## LaSm₂Zr₃F₂₁ (I4̄2m)
ML-DFT (r2SCAN) results
static dielectric constant: 9.3

## K₂HfTe₃O₁₂ (R3̄m)
ML-DFT (r2SCAN) results
static dielectric constant: 15.3